A fitted model's guesses (not first-principles results)

| Formula | Method | Remark | Threshold voltage shift [V] |
|---|---|---|---|
| (Ge,W)O_x-inserted amorphous SiO₂/HfO₂ (inserted cations: 50% Ge, 50% W) | ML-r2SCAN | a learned potential made the glass; this method failed a lab check; the HfO2 is largely crystalline | -0.20 |
| (In,Lu)O_x-inserted amorphous SiO₂/HfO₂ (inserted cations: 50% In, 50% Lu) | ML-r2SCAN | a learned potential made the glass; this method failed a lab check; the HfO2 is largely crystalline | -0.17 |
| (Y,Mg)O_x-inserted amorphous SiO₂/HfO₂ (inserted cations: 75% Y, 25% Mg) | ML-r2SCAN | a learned potential made the glass; this method failed a lab check; the HfO2 is largely crystalline | -0.39 |
| (Ca,Gd)O_x-inserted amorphous SiO₂/HfO₂ (inserted cations: 50% Ca, 50% Gd) | ML-r2SCAN | a learned potential made the glass; this method failed a lab check; the HfO2 is largely crystalline | -0.69 |
| (Th,Sn)O_x-inserted amorphous SiO₂/HfO₂ (inserted cations: 75% Th, 25% Sn) | ML-r2SCAN | a learned potential made the glass; this method failed a lab check; the HfO2 is largely crystalline | -0.33 |
| (Mo,Pm)O_x-inserted amorphous SiO₂/HfO₂ (inserted cations: 50% Mo, 50% Pm) | ML-r2SCAN | a learned potential made the glass; this method failed a lab check; the HfO2 is largely crystalline | -0.35 |
| (Po,Ba)O_x-inserted amorphous SiO₂/HfO₂ (inserted cations: 75% Po, 25% Ba) | ML-r2SCAN | a learned potential made the glass; this method failed a lab check; the HfO2 is largely crystalline | -1.05 |
| amorphous SiO2/HfO2 with an oxide layer of 50% Gd and 50% Ga | ML-r2SCAN | a learned potential made the glass; this method failed a lab check; the HfO2 is largely crystalline | -0.21 |
| (Sn,Ce)O_x-inserted amorphous SiO₂/HfO₂ (inserted cations: 75% Sn, 25% Ce) | ML-r2SCAN | a learned potential made the glass; this method failed a lab check; the HfO2 is largely crystalline | -0.17 |
| (Ta,Zr)O_x-inserted amorphous SiO₂/HfO₂ (inserted cations: 50% Ta, 50% Zr) | ML-r2SCAN | a learned potential made the glass; this method failed a lab check; the HfO2 is largely crystalline | -0.12 |
| amorphous SiO2/HfO2 with an oxide layer of 50% Bi and 50% Sr | ML-r2SCAN | a learned potential made the glass; this method failed a lab check; the HfO2 is largely crystalline | -1.04 |
| amorphous SiO₂/HfO₂ stack with an oxide layer whose cations are 50% radium and 50% zirconium at a combined areal density of 3.6×10¹⁴ cm⁻² | ML-r2SCAN | a learned potential made the glass; this method failed a lab check; the HfO2 is largely crystalline | -0.74 |
| amorphous SiO₂/HfO₂ stack with an oxide layer whose cations are 50% calcium and 50% scandium at a combined areal density of 10.9×10¹⁴ cm⁻² | ML-r2SCAN | a learned potential made the glass; this method failed a lab check; the HfO2 is largely crystalline | -0.52 |
| (C,Dy)O_x-inserted amorphous SiO₂/HfO₂ (inserted cations: 75% C, 25% Dy) | ML-r2SCAN | a learned potential made the glass; this method failed a lab check; the HfO2 is largely crystalline | -0.50 |
| amorphous SiO2/HfO2 with an oxide layer of 75% Mg and 25% Mo | ML-r2SCAN | a learned potential made the glass; this method failed a lab check; the HfO2 is largely crystalline | -0.28 |
| amorphous SiO2/HfO2 with an oxide layer of 50% Ge and 50% Tl | ML-r2SCAN | a learned potential made the glass; this method failed a lab check; the HfO2 is largely crystalline | -0.81 |